Machine-learning estimates, not calculations

Formula & Method & Remark & Work of separation W$_{sep}$ [J/m2] \\
\hline
film of Pd (001) on rutile-type GeO$_{2}$ (110) & estimated r2SCAN+rVV10 & this method failed a lab check: a work of adhesion's change between two substrates & 1.25 \\
P4/mcc NbTe$_{4}$ (100) with a Fddd TiSi$_{2}$ (111) overlayer & estimated r2SCAN+rVV10 & - & 0.65 \\
film of Tl (0001) on diamond-type C (110) & estimated r2SCAN+rVV10 & this method failed its lab check & 1.58 \\
R$\bar{3}$m RbTbSe$_{2}$ (10$\bar{1}$1) with a Pm$\bar{3}$m MgAu (110) overlayer & estimated r2SCAN+rVV10 & this method failed a lab check: work of separation & 0.52 \\
Fm-3m YSb(100) on I4/mmm Cs2HgO2(001) & estimated r2SCAN+rVV10 & this method failed a lab check: work of separation & 0.29 \\
R-3m Bi4Se3(0001) on R-3m TlBiS2(0001) & estimated r2SCAN+rVV10 & this method failed a lab check: work of separation & 0.29 \\
P6/mmm ThNi2(0001) on P-3m1 Nd2O2Se(0001) & estimated r2SCAN+rVV10 & this method failed a lab check: work of separation & 2 \\
I4/m Ti$_{4}$O$_{5}$ (101) with a Fm$\bar{3}$m VN (100) overlayer & estimated r2SCAN+rVV10 & - & 2.91 \\